Estimates for ideal, clean interfaces

According to ML-r2SCAN+rVV10, Fm-3m NbN(100) on Cmcm SrSn(111) has a work of separation W_sep of 1.05 J/m^2.

At the ML-r2SCAN+rVV10 level, P-421c Pd4Se(110) on Fm-3m NbC(100) shows a work of separation W_sep of 2.96 J/m^2.